Task: estimate the ML-r2SCANh result for La7ScPa8S32 (Fm-3m, #225).
Answer: formation energy -2.13 eV per atom

Q: What does an ML model of the study of a defect (r2SCAN, against HSE06's band edges) give for a N interstitial (N_{i}) in lanthanum gallium garnet (La3Ga5O12) (Ia-3d, #230) (remark: further charges may be stable)?
A: The defect's formation energy in mid-gap, under the growth that favours it is 5.51 eV.

Task: estimate the ML-r²SCAN result for amorphous Sb92Sr8 oxide (remark: a learned potential made the glass).
Answer: formation energy -1.86 eV/atom

Task: estimate the ML-r2SCAN+rVV10 result for lead hexachloroplatinate (PbPtCl6) (R-3m, #166).
Answer: hole mass 2.48 m_e

Q: What does ML-r²SCAN give for CsPbPO4 (P2_1, #4)?
A: The static dielectric constant is 11.4.

Q: What does ML-r2SCAN+U give for H5Mg3Sb2O10 (P1, #1) (remark: without LO-TO splitting)?
A: The highest zone-center phonon frequency is 3775 cm⁻¹.

Task: estimate the ML-r2SCAN+rVV10 result for the SiAs2 homobilayer (remark: this method failed a lab check).
Answer: work of separation 0.291 J/m²

Task: estimate the ML-r2SCAN+rVV10 result for GeAs2S6 (R3, #146).
Answer: mean electron effective mass 0.36 electron masses

Q: What does ML-r2SCAN+rVV10 give for C10H8Br2ZnN2S2 (C2/c)?
A: The hole mass is 6.2 m_e.

Q: What does ML-r2SCAN+rVV10 give for glassy 76HfO2·24BaO (remark: a learned potential made the glass)?
A: The Young's modulus is 101 GPa.

Task: estimate the ML-r2SCAN+rVV10 result for glassy La65Fe15In13Te7 (remark: a learned potential made the glass).
Answer: Young's modulus 34.4 GPa

Task: estimate the ML-r²SCAN result for NbNiAgAl (P4mm, #99).
Answer: shear modulus 60 GPa

Task: estimate the ML-r2SCAN+D3 result for glassy Sb29Se43S28 (remark: a learned potential made the glass).
Answer: estimated gap without tail states 1.18 eV

Task: estimate the ML-r2SCAN+rVV10 result for Al3Sc (111)/Mo-ended A15-type Mo3Si (001) (remark: this method failed a lab check).
Answer: work of separation 3.21 J/m²

Q: What does ML-r2SCAN+rVV10 with HSE06 band edges give for a film of TaRu (101) on rhombohedral Al2O3 (01-12) (remark: this method failed a lab check)?
A: The electron barrier is 3.57 eV.

Q: What does ML-HSE06 + spin-orbit coupling give for an AlAs/Cd0.8125Zn0.1875Se heterostructure (substrate: In0.25Al0.75As(001)) (remark: this method failed a lab check)?
A: The hole barrier from the first layer into the second is 0.34 eV.

Task: estimate the ML-GGA-PBEsol result for Sr2CaLaPt (P4/mmm).
Answer: resistivity at 300 K 45.2 μΩ cm

Q: What does ML-r²SCAN give for Am2Ti6Bi3Ir3O9 (C2/m, #12)?
A: The estimated band gap is 0.00 eV.

Task: estimate the ML model of a learned potential result for glassy GeO1.063N0.624.
Answer: density 3.87 g/cm³

Task: estimate the ML-r2SCAN with HSE06 band edges result for interstitial Ce (Ce_{i}) in Ra4Sr2CeHf2O12 (P2_1, #4) (remark: further charges may be stable).
Answer: transition level above valence band (0/-1) 3.94 eV

Task: estimate the ML-r2SCAN+rVV10 result for amorphous Hf70Ta25Ti5 oxide (remark: a learned potential made the glass).
Answer: formation energy -3.52 eV/atom

Task: estimate the ML-r²SCAN result for the (10-10) surface of HgTe (P-3m1).
Answer: adsorption energy of H by r2SCAN 0.67 eV

Task: estimate the ML-r2SCAN+rVV10 with HSE06 band edges result for TiAl(101) on WO3(−101) (monoclinic tungsten trioxide structure).
Answer: electron barrier -0.13 eV

Q: What does ML-r²SCAN give for the (100) surface of Ag2Au9Sb (P4/mmm)?
A: The work function is 4.84 eV.

Q: What does ML-r²SCAN give for glassy Co44Fe11B45 (remark: a learned potential made the glass)?
A: The formation energy is -0.04 eV/atom.

Task: estimate the ML-r²SCAN result for Cs12FeIr3F28 (Immm, #71).
Answer: estimated band gap 0.20 eV

Task: estimate the ML-r²SCAN result for ZnCu12Rh14Au7 (C2/m, #12).
Answer: formation energy 0.00 eV per atom

Task: estimate the ML-HSE06 on a learned potential's paths result for O migration by the vacancy mechanism in NaTiVO5 (P-1) (charge: -2, path: the easiest).
Answer: migration barrier 0.61 eV

Task: estimate the ML-r2SCAN+rVV10 result for Rb2NiBr4 (P4/mmm, #123).
Answer: mean electron effective mass 5.3 electron masses

Task: estimate the ML-r2SCAN on a learned potential's paths result for S hopping between interstitial positions in ZnPo8S8 (Pnma, #62) (path: the easiest).
Answer: migration barrier 0.56 eV

Task: estimate the ML-r2SCAN+rVV10 result for bilayer AlTeI (remark: this method failed a lab check).
Answer: work of separation 0.187 J/m²

Q: What does ML-HSE06 give for glassy Se45S55 (remark: a learned potential made the glass)?
A: The estimated gap without tail states is 2.73 eV.